Estimated by a model fitted to DFT

{"compound": "cubic ZnSe (100)/monoclinic Ba2ZnO3 (001) junction", "method": "ML-predicted r2SCAN+rVV10", "work of separation [J/m²]": 1.09}